Rough figures, taken from calculations and perturbed at random.

For the Al$_{0.25}$Ga$_{0.75}$N/GaN(0001) heterojunction with an interfacial Cu interstitial (0.95 × 10¹⁴ atoms per square centimeter), the interfacial segregation energy relative to bulk GaN expected from approximate r²SCAN is 0.0 eV.
Q: What is the approximate HSE binding energy of the complex for neutral defects (isolated defects minus complex) for a defect pair of an O-on-P substitution and an O-on-P substitution (O$_{\mathrm{P}}$–O$_{\mathrm{P}}$) in indium(III) phosphide (InP)? A: 0.81 eV.
The approximate r²SCAN+rVV10 with HSE06 band edges functional places the E$_{c}$(PbI$_{2}$) - E$_{c}$(BiBrTe) for a bilayer with PbI$_{2}$ on top of BiBrTe at 0.5 eV.
The table lists the approximate r²SCAN lowest energy found relative to the nearest-neighbour configuration for defects 4.09 Å apart in charge state -3 for a defect pair of a C-on-O substitution and a La-on-Hf substitution (C$_{\mathrm{O}}$–La$_{\mathrm{Hf}}$) in HZO (HfZrO$_{4}$) (No. 7, ordered alloy) as -0.93 eV.
Approximate r²SCAN puts the interfacial segregation energy relative to bulk GaAs for Na_i at the GaAs/Ge(110) heterointerface (1.46 × 10¹⁴ atoms per square centimeter) at about -0.2 eV.
[approximate r²SCAN] The band line-up shift (GaAs minus Ge) for lead occupying the germanium site at the interface of GaAs grown on (110)-oriented germanium (1.46 × 10¹⁴ atoms per square centimeter) is 0.0 eV.
Result for Cl as an interstitial at the interface of Si0.75Ge0.25 on Si(001) (0.84×10¹⁴ per cm²) (remark: the alloy is an ordered stand-in), approximate r²SCAN level, interfacial segregation energy relative to bulk Si$_{0.75}$Ge$_{0.25}$: 0.07 eV.
For reference, the approximate HSE E$_{c}$ − ε(0/+) for a defect pair of a N-on-O substitution and a N-on-O substitution (N$_{\mathrm{O}}$–N$_{\mathrm{O}}$) in hafnon (hafnium orthosilicate) is about 4.50 eV.
At the approximate r²SCAN level, the single-vacancy formation energy for vanadium migration by the vacancy mechanism in Ni (Fm-3m, fcc, on Ni's site, paired with a vacancy of Ni) is 1.38 eV.
Within the approximate HSE approximation, the metastable ε(2-/-) − E$_{v}$ for a defect pair of a Si-on-Ge substitution and a vacancy on the Ge sublattice (Si$_{\mathrm{Ge}}$–V$_{\mathrm{Ge}}$) in rutile germania (No. 136) (remark: Si_Ge–v_Ge can rearrange into a lower defect) takes the value 1.37 eV.
Question: For GaSe on BiI3 (remark: this method failed a lab check: barrier for holes), what is the E$_{v}$(BiI$_{3}$) - E$_{v}$(GaSe) in approximate r²SCAN+rVV10 with HSE06 band edges? Answer: 0.2 eV.
For selenium occupying the germanium site at the interface of GaAs grown on (001)-oriented germanium (0.78 × 10¹⁴ atoms per square centimeter), the approximate r²SCAN band line-up shift (GaAs minus Ge) is 0.22 eV.
Evaluating the ε(2-/0) − E$_{v}$ for a defect pair of a Ca-on-Al substitution and a F-on-O substitution (Ca$_{\mathrm{Al}}$–F$_{\mathrm{O}}$) in α-aluminum oxide with approximate HSE gives 7.45 eV.
Approximate r²SCAN puts the solute segregation energy ΔE$_{seg}$ referenced to a bulk-like site in Si for indium substituted for germanium or silicon at the interface of Ge grown on Si(111) (1.95 × 10¹⁴ atoms per square centimeter) at -0.4 eV.
Turning to substitutional Be on the Al or Ga site at the Al$_{0.5}$Ga$_{0.5}$As/GaAs(001) heterointerface (1.56 × 10¹⁴ atoms per square centimeter), the approximate HSE interfacial segregation energy relative to bulk GaAs amounts to about 0.03 eV.
Based on approximate r²SCAN+rVV10 with HSE06 band edges, the E$_{c}$(InSe) - E$_{c}$(SiH) for a bilayer with InSe on top of SiH is estimated at -1.22 eV.
For interstitial Ru diffusion in tungsten disulphide (WS$_{2}$) (No. 194, bulk 2H, charge state 0, unpaired electrons: 2), the migration barrier within the (0 0 1) plane at the approximate HSE level of theory is about 0.58 eV.
With exchange and correlation described by approximate r²SCAN+rVV10, the unrelaxed work of adhesion for monolayer PbI$_{2}$ in contact with CoSi$_{2}$(110) is about 0.28 J/m^2.
